Machine-learning estimates, not calculations

When Fe replacing an Al atom paired with P at an O site in α-Al2O3 in R-3c is calculated with ML-HSE06, the binding energy (positive if they attract) (Fe_Al(0) + P_O(0) → Fe_Al–P_O(0)) is 1.24 eV.